Task: estimate the ML-r²SCAN result for PdTeO3 (#62).
Answer: hole polaron mass 3.03 m_e